# Neural-network predictions for known or invented materials (not calculations)

compound & space group & case & theory & result \\
\hline
(001) NiSe$_{2}$O$_{7}$ surface & No. 4 & - & an ML model of the study of adsorption in HSE06+D4 (starting from r2SCAN's structures) & energy of adsorption of H$_{2}$O from the D4-corrected HSE06 hybrid functional -1.09 eV \\
Ta4NiHf & P4/mcc & (211) surface & ML-RPBE & adsorption energy of atomic hydrogen at the GGA-RPBE level -0.96 eV \\
(101) Ba$_{3}$Au$_{5}$Sn surface & No. 74 & - & an ML model of the study of adsorption in HSE06+D4 (starting from r2SCAN's structures) & hydrogen adsorption energy E$_{ads}$ at the HSE06-D4 level -0.40 eV \\
AuNiAl4 & P-62m & (10-10) surface & ML-RPBE & adsorption energy of atomic nitrogen at the GGA-RPBE level -0.35 eV \\
CsRb2Ga9 & R-3c & (01-12) surface & ML-RPBE & adsorption energy of atomic nitrogen at the GGA-RPBE level 0.42 eV \\
(010) Ta$_{2}$CuSeO$_{4}$ surface & No. 31 & - & ML-RPBE & adsorption energy of atomic oxygen at the GGA-RPBE level -0.01 eV \\
(11$\bar{1}$) Fe$_{9}$V$_{3}$B$_{4}$ surface & No. 6 & - & ML-RPBE & ΔE$_{ads}$(COOH) at the RPBE level -1.53 eV \\
(110) GdNi$_{2}$Ag$_{7}$O$_{13}$ surface & No. 204 & - & ML-RPBE & adsorption energy of atomic chlorine at the GGA-RPBE level 0.00 eV \\
(100) MoMn$_{4}$Ru surface & No. 216 & - & an ML model of the study of adsorption in HSE06 (starting from r2SCAN's structures) & DFT-HSE06 adsorption energy of atomic hydrogen -0.88 eV \\
(10$\bar{1}$1) Fe$_{3}$Co$_{5}$NiGe$_{3}$ surface & No. 194 & - & ML-RPBE & adsorption energy of atomic sulfur at the GGA-RPBE level -1.80 eV \\
(0001) TaW$_{2}$C$_{2}$ surface & No. 166 & - & ML-r2SCAN meta-GGA & hydrogen adsorption energy calculated with the r²SCAN functional -0.91 eV \\
(111) HfZr$_{5}$N$_{6}$ surface & No. 12 & - & ML-RPBE & ΔE$_{ads}$(OH) at the RPBE level -1.71 eV \\
(10$\bar{1}$1) S$_{2}$Se surface & No. 186 & - & ML-RPBE & adsorption energy of atomic nitrogen at the GGA-RPBE level 1.71 eV \\
(0001) YOBr surface & No. 166 & - & ML-RPBE & ΔE$_{ads}$(CO) at the RPBE level 0.15 eV \\
(110) Zr$_{5}$Ge$_{3}$O$_{16}$ surface & No. 5 & - & ML-RPBE & adsorption energy of atomic hydrogen at the GGA-RPBE level 0.35 eV \\
(0001) AcHf$_{2}$N$_{3}$ surface & No. 194 & - & ML-RPBE & adsorption energy of atomic nitrogen at the GGA-RPBE level -0.55 eV \\
(201) Ti$_{2}$Ir$_{5}$AlB$_{2}$ surface & No. 127 & - & ML-r2SCAN meta-GGA & sulfur adsorption energy calculated with the r²SCAN functional -2.55 eV \\
(110) Ni$_{2}$ZrGe surface & No. 63 & - & an ML model of the study of adsorption in HSE06+D4 (starting from r2SCAN's structures) & sulfur adsorption energy E$_{ads}$ at the HSE06-D4 level -2.89 eV \\
ZrTaCo4 & F-43m & (111) surface & an ML model of the study of adsorption in HSE06 (starting from r2SCAN's structures) & energy of adsorption of CO from the Heyd–Scuseria–Ernzerhof (HSE06) functional -2.52 eV \\
(10$\bar{1}$2) Hf$_{2}$Ir$_{3}$Si$_{5}$ surface & No. 193 & - & an ML model of the study of adsorption in HSE06 (starting from r2SCAN's structures) & energy of adsorption of CO from the Heyd–Scuseria–Ernzerhof (HSE06) functional -1.73 eV \\
(10$\bar{1}$0) PtGa surface & No. 194 & - & ML-r2SCAN meta-GGA & hydrogen adsorption energy calculated with the r²SCAN functional -0.21 eV \\
SrZn2SnSi & I4mm & (103) surface & ML-RPBE & adsorption energy of atomic nitrogen at the GGA-RPBE level 0.14 eV \\
(001) Mg$_{2}$Ni$_{9}$O$_{13}$ surface & No. 12 & - & ML-r2SCAN meta-GGA & hydrogen adsorption energy calculated with the r²SCAN functional -1.81 eV \\
(120) MnGaSnO$_{5}$ surface & No. 58 & - & ML-BEEF-vdW, on RPBE's structures & energy of adsorption E$_{ad}$ of nitrogen at the BEEF-vdW level 2.20 eV \\